Output of a DFT surrogate for known or invented materials (not simulated directly)

ML-r²SCAN run on ScB2 on AlP(110) finished: interface energy = 1.2 J/m^2
ML-r²SCAN run on CrB2 on Ge(100) finished: interface energy = 1.7 J/m^2
ML-r²SCAN run on ScCu on 6H-SiC(0001) finished: interface energy = 1.0 J/m^2
ML-r²SCAN run on VPt3 on AlN(10-10) finished: interface energy = 2.1 J/m^2